ML estimates for materials that may not exist (not calculations):

Calculations on the Mn–Li antisite pair in orthorhombic Li13Mn2CrF22 (Pccn, orthorhombic) (charge: 0) with ML-r2SCAN+U yield a close anti-site pair energy of 0.27 eV.
With ML-DFT-HSE06, we obtain for glassy Ge0.11Si0.08Sb0.13Se0.37S0.31 (remark: a learned potential made the glass) an estimated electronic band gap ignoring tail states of 2.61 eV.
With ML-r2SCAN with hybrid band edges, we obtain for SnO1.22P0.52 deposited on GaN (remark: a learned potential made the glass; this method failed a lab check) an electron injection barrier of 0.72 eV.
Calculations on monoclinic La2RuSi2 (C2/m, monoclinic) with ML-DFT-r2SCAN yield an enthalpy of formation of -0.76 eV atom⁻¹.
With ML-r2SCAN+rVV10, we obtain for the W(110)/C-terminated ζ-Fe2N-structured W2C(110) interface (remark: this method failed a lab check) an interfacial work of separation of 4.55 J/m2.
With ML-r2SCAN+rVV10, we obtain for the CuAu(101)/delafossite-structured PtCoO2(01−12) interface (remark: this method failed a lab check) an interfacial work of separation of 1.87 J/m2.
With ML-r2SCAN+rVV10, we obtain for tetragonal NaAlSnTe4 (I-4, tetragonal) (remark: without LO-TO splitting) an ω_max(Γ) of 307 1/cm.
With ML-r2SCAN with HSE06 band edges, we obtain for I substituting for S (I(S)) in β-LaS2 (at the defect's most favorable μ limit) (remark: further charges may be stable) a defect formation energy at mid-gap of 1.53 eV.
Calculations on tetragonal SmZrCu3Si2Ag2 (I4/mmm, tetragonal) with ML-DFT-r2SCAN yield a plasma frequency of 3.61 eV.
With ML-r2SCAN+rVV10, we obtain for glassy Si–C (53 at.% Si and 47 at.% C, mass density 2.343 g cm⁻³) (remark: a learned potential made the glass) a Young modulus of 179 GPa.
Calculations on Ba3PBr3 (Pm-3m) with ML-r2SCAN+rVV10 yield an estimated band gap E_g of 1.15 eV.
Calculations on orthorhombic Mg3Cd2Si2As2P4 (Ibca, orthorhombic) with ML-DFT-r2SCAN yield an electronic contribution to the dielectric constant from r2SCAN of 9.0.
With ML-DFT-r2SCAN, we obtain for a neutral La vacancy in La2TaRh3Ge4 (P-4m2) (La-rich) a defect formation energy of 4.72 eV.
Calculations on the (001) surface of Pb2GeO4 (P21/c) with ML-DFT-r2SCAN yield an E_vac − E_VBM of 5.44 eV.
With ML-r2SCAN+rVV10, we obtain for hexagonal ThPtHg (P-6m2, hexagonal) an estimated band gap E_g of 0.00 eV.
Calculations on a GaAsSb (Sb content 62.5%)/Al0.375Ga0.625As0.375Sb0.625 heterostructure (substrate: GaAs0.375Sb0.625(110)) with ML-HSE06+SOC (remark: this method failed a lab check) yield an E_v(GaAs0.375Sb0.625) - E_v(Al0.375Ga0.625As0.375Sb0.625) of 0.16 eV.
Calculations on glassy Al0.7Y0.3O1.5 with ML-DFT-r2SCAN (remark: a learned potential made the glass) yield a low-frequency dielectric constant of 11.5.
Calculations on glassy Zn0.41Ti0.38Ga0.21O1.485 with ML-r2SCAN+rVV10 (remark: a learned potential made the glass) yield a mass density ρ_m of 4.78 g/cc.
With ML-r2SCAN+rVV10, we obtain for a film of PtCoO2(0001) on PbI2(0001) [4H polytype] (remark: this method failed a lab check) an interfacial work of separation of 1.57 J/m2.
Calculations on the (100) surface of C6H8ClCuB2 (C2/c) (from the bulk band edges) with ML-DFT-HSE06 yield an E_vac − E_VBM of 5.23 eV.
Calculations on La on Te's site in Sr2GeTe2S2 (P21/m) (in the growth that favours it most) with ML-r2SCAN+rVV10 with HSE06 band edges (remark: further charges may be stable) yield a defect formation energy at mid-gap of 3.02 eV.
Calculations on triclinic CoSeO4·5H2O (P-1, triclinic) with ML-DFT-HSE06 yield an estimated band gap E_g of 4.39 eV.
With ML-r2SCAN with HSE06 band edges, we obtain for BaSi on top of AlGaN2(0001) (remark: this method failed a lab check) an n-type SBH of 0.66 eV.
Calculations on migration of the Ca vacancy in hexagonal CaSeGe (P6_3/mmc, hexagonal) (path: the easiest) with ML-r2SCAN on a learned potential's paths yield an activation energy for migration of 0.94 eV.
With ML-DFT-r2SCAN, we obtain for the (2 0 1) surface of monoclinic Fe8Ni2Ga (C2/m, monoclinic) a surface formation energy of 2.31 J/m2.
Calculations on the (201) surface of Nb6O (C2/m) with ML-DFT-r2SCAN yield a surface formation energy of 2.43 J/m2.
Calculations on Fe replacing Dy in DyPS4 (I41/acd) (in the growth that favours it most) with ML-r2SCAN with HSE06 band edges (remark: further charges may be stable) yield a defect formation energy at mid-gap of 1.06 eV.
Calculations on amorphous Mg62Y38 oxide with ML-r2SCAN+rVV10 (remark: a learned potential made the glass) yield a mass density ρ_m of 4.01 g/cc.
With ML-DFT-r2SCAN, we obtain for glassy Zr0.45La0.26Ti0.14Si0.15O1.87 (remark: a learned potential made the glass) a low-frequency dielectric constant of 20.5.
Calculations on Fm-3m TiN(100) on I-42d ZnCN2(100) with ML-r2SCAN+rVV10 (remark: this method failed a lab check) yield an interfacial work of separation of 0.90 J/m2.
With ML-r2SCAN+rVV10 with HSE06 band edges, we obtain for In on Ga's site in GaIn3Sb4 (P-43m) (in the growth that favours it most) (remark: further charges may be stable) a defect formation energy at mid-gap of -0.04 eV.
With ML-RPBE, we obtain for the (0 1 0) surface of orthorhombic Ba2CaZn3 (Cmmm, orthorhombic) an E_ad of O using RPBE of -1.61 eV.